Estimates, from a fitted model

# ML-estimated band gap [eV]; ML-estimated incompressibility [gigapascals]; ML-estimated total thermal conductivity [W/m·K]; ML-estimated melting point T_m [K]; ML-estimated zero-frequency dielectric constant
Fe2SeS6: 1.20 48.3 4.15 910 12
H4Hf: 2.59 102 14.7 1200 17
SrCeS3: 2.10 57 1.62 1700 17
Hg0.89Zn0.11Te: 0.14 44.1 0.92 920 19
La3O7W: 2.13 113 1.66 2200 26
Ca2CoMoO6: 1.45 147 2.36 1800 20
GdSeClO3: 4.97 52 1.95 1200 9
LuSBrO3: 5.13 37.9 2.31 1100 7.3
Ca3S4: 2.73 54 2.76 1500 11
Ge0.09TePb0.91: 0.30 40.9 1.51 1100 390
AgSrTe3Y: 1.52 39.6 0.92 1400 15
BaBi0.98Nb0.02IO2: 3.19 35.7 0.97 1300 14
BBiFe2O6 (#62): 2.10 139 4.21 1400 27
Na0.2Zn1.1Ge0.9Ga0.8N3: 2.91 165 10.8 1700 10
Li3Hf3AgSe8: 1.42 53 0.91 1400 28
LiMgSiO3F: 8.41 107 3.99 1600 7.2
InAs0.87Sb0.13: 0.27 58 8.2 1100 16
CsCl0.5F0.5: 8.13 19.8 0.65 850 7.0
Sn0.31Ge0.69O2: 4.15 212 28.8 1600 13
lithium lanthanum orthosilicate (LiLaSiO4): 7.20 112 3.08 1700 12
CuRhSnSe4: 0.55 74 1.38 1100 17
Sr2MoTaO6: 1.44 168 3.67 2400 21
K3Ta1.4Co0.6AsSe11 (Cc): 1.38 18.9 0.61 850 10
PrS9SbTb4: 1.88 73 0.73 1600 22